Surrogate-model predictions

Vacancy-mediated Sr diffusion on the Ga sublattice in GaN (space group P6_3mc, No. 186) (wurtzite, q=-4) was studied in estimated r2SCAN, where its migration barrier equals 2.53 eV.